However they are worded, all statements below give machine-learned estimates of the named method's results, not calculations or measurements. Some random noise has been added.

In estimated HSE06, the pairing energy (isolated neutral defects minus neutral pair, positive if bound) associated with the O monovacancy in HfSiO4 (I41/amd) after capturing Co at an interstitial site is 3.7 eV.
For reference, the estimated HSE06 attachment energy (one extra neutral interstitial joining a neutral cluster, positive if bound) for the vacancy-centred Bi2V cluster in silicon after capturing a single Al interstitial is 3.7 eV.
Estimated r2SCAN work of adhesion (energy per area to part the interface into relaxed surfaces, leaving the impurity where the energy is lower) for MgO(110) (rock salt structure) coated with TiN(001), with 4.0e14 atoms/cm² of H at the boundary (remark: not checked against measurements): 1.02 J/m2.
For the Ag_i defect as a nearest neighbour of a single O atom replacing P in zinc-blende GaP, the binding energy (energy released when two neutral defects form a neutral pair) at the estimated HSE06 level of theory is 1.2 eV.
With exchange and correlation described by estimated r2SCAN, the work of adhesion (energy per area to part the interface into relaxed surfaces, leaving the impurity where the energy is lower) for a layer of Cr(110) on a substrate of SiO2(111) (α-cristobalite structure) with H at 3.8 atoms per nm² sandwiched between them (remark: not checked against measurements) is about 0.9 J/m².
Property: neutral complex binding energy; system: a defect pair in Si2N2O with Zr substituting for Si next to the N monovacancy; estimated HSE06 value: 1.85 eV.
Using estimated HSE06, we find that the binding energy (neutral pair relative to its separate neutral parts, positive if bound) for Cd occupying one Si site and the Cl_i defect in adjacent positions in the Si (Fd-3m) lattice is 1.5 eV.
The estimated HSE06 data give the neutral-pair binding energy (positive when the pair is more stable than its separate neutral parts) for an extra Ru atom between lattice sites as a nearest neighbour of Br substituting for Ge in SiGe, ordered as zinc blende (the real alloy is random) as about 2.2 eV.
The table lists the estimated HSE06 binding energy (neutral pair relative to its separate neutral parts, positive if bound) for the nearest-neighbour configuration of vanadium substituting for C and the Nb-on-C substitution in C (Fd-3m) as about 2.19 eV.
[estimated HSE06] The pairing energy (isolated neutral defects minus neutral pair, positive if bound) for the nearest-neighbour configuration of an extra O atom between lattice sites and Ni on a host lattice site in Si (Fd-3m) is 0.5 eV.
Here the binding energy (cost of moving the two defects far apart, all species neutral) for the 1NN complex of Nb at an interstitial site with one Te atom in place of a host O atom in Al2O3 (C2/m) is given by estimated HSE06 as 0.4 eV.
For a layer of Nb(110) on a substrate of TiAl-ended Ti3AlN(111) (antiperovskite structure) with Cl at an areal density of 13.1 nm^-2 sandwiched between them (remark: this method has passed no lab check, and failed one on pairs that react), the estimated r2SCAN+rVV10 relaxed adhesion energy (work per area to split the interface, minimized over which surface keeps the impurity) is 2.4 J/m².
Density functional theory with estimated HSE06 puts the pair binding energy (neutral charge states, negative if unbound) for the Cr_i defect and substitutional Pt on the Ge site in adjacent positions in the SiGe lattice at 1.4 eV.
Estimated film-substrate work of separation (including relaxation, with the impurity remaining on the surface where it is more stable) for NiAl(110) on WB(112) (α-MoB structure) with 4.3 Ti atoms per square nanometre between them (remark: not checked against measurements) (estimated r2SCAN): 2.0 J/m2.
Result for N at an interstitial site placed at the Rh-on-Si(111) interface (remark: an idealized interface), estimated r2SCAN level, segregation energy (negative when the best interface site is more stable than a site inside the semiconductor): -1.8 eV.
In the case of an interface between Rh2Sb (relaxed from COD 7222905) and Si(001) containing the C interstitial (remark: an idealized interface), the dopant segregation energy from estimated r2SCAN is -2.4 eV.
